Predictions of a model fitted to DFT for possibly hypothetical materials:

Task: estimate the ML-r2SCAN+rVV10 result for InSbS4 in P-62m.
Answer: bulk elastic modulus 37 GPa

Task: estimate the ML-r2SCAN+rVV10 result for Ce$_{24}$Sb$_{7}$AsS$_{48}$ in No. 9.
Answer: bulk elastic modulus 55 GPa